# Neural-network predictions for possibly hypothetical materials

Crystal	Space group	System	Method	Result
monoclinic RuNbReO$_6$(011) surface	P2$_1$/c	-	ML-r2SCAN	E$_{surf}$ 1.4 J m-2
rhombohedral ZnHfF$_6$(01$\bar{1}$2) surface	R$\bar{3}$	from the bulk band edges	ML-r2SCAN	ionization energy 10.5 eV